## P63mc InN(10-10) on Pnnm RuAs2(010)
ML-r2SCAN+rVV10 with HSE06 band edges results
valence band offset ΔE_v (positive if lower in RuAs2): -0.50 eV

## PbFCl-type LaSF(101)/spinel ZnCr2O4(110) stack
ML-r2SCAN+rVV10 with HSE06 band edges results
valence band offset ΔE_v (positive if lower in ZnCr2O4): 0.21 eV

## zinc-blende AlSb(110)/cubic ZrO2(110) stack
ML-r2SCAN+rVV10 with HSE06 band edges results
valence band offset ΔE_v (positive if lower in ZrO2): 3.84 eV

## cubic Dy2O3(110)/hexagonal CrSi2(10-10) stack
ML-r2SCAN+rVV10 with HSE06 band edges results
remark: 4f levels left out
valence band offset ΔE_v (positive if lower in CrSi2): -3.83 eV